According to ML-r2SCAN+rVV10, BiY₄Te₃ (R-3m, #166) has a minimum unscreened plasma energy over polarizations of 4.38 eV.
At the ML-r2SCAN+U level, Ni8ScB15O32 (P1) shows a max. atomic moment of 1.77 μB.
At the ML-DFT (r2SCAN) level, Nb14WAu (P4/mmm) shows a mean interband ε″ (800–2500 nm) of 60.3.
According to ML-DFT (r2SCAN), Pd₃BiCa (Imma, #74) has a visible light transmittance of a 10 nm film of 28.0 %.
At the ML-DFT (r2SCAN) level, La8AlNi2S (P2/m) shows a paramagnetic Curie temperature θ_p of 19 K.
At the ML-DFT (r2SCAN) level, CaCs₂H₄ (I4/mmm, #139) shows a largest ω_LO among the polar modes of 1060 1/cm.
According to ML-r2SCAN+U, CoErBa₂O₅ (P2₁, #4) has an energy separation to the next conduction band of the same spin of 0.01 eV.
According to ML-DFT (r2SCAN), AlInCO (R-3m, #166) has an estimated lowest direct bandgap of 1.05 eV.
According to ML-DFT (r2SCAN), V15Er (Pmmm) has a square root of the mean-square Fermi velocity of 2.07 ×10⁵ m/s.
At the ML-r2SCAN+rVV10 level, ZnMnBaP (P4/nmm, #129) shows a spectral reflectance R(λ) at 650 nm of 43.1 %.
At the ML-DFT (r2SCAN) level, LaTa3O6 (P-4n2) shows a second-order elastic constant C12 of 123 GPa.
According to ML-DFT (r2SCAN), HfLi₅P₃ (C2/c, #15) has an energy of cohesion of 3.61 eV atom⁻¹.
According to ML-DFT (r2SCAN), LiTa3O8 (Cm) has a maximum clamped-film piezoelectric constant e_31,f of 1.45 C/m2.
According to ML-r2SCAN with spin–orbit coupling, K3NaIn12Se20 (P312) has a linear spin-splitting coefficient of the conduction band of 0.0836 eV Å.
According to ML-DFT (r2SCAN), La7Nb3O18 (P1) has an estimated min. direct gap (incl. SOC) of 3.63 eV.
According to ML-DFT (r2SCAN), β-Sr₂GeN₂ has a vibrational free energy at 600 K of -113 meV per atom.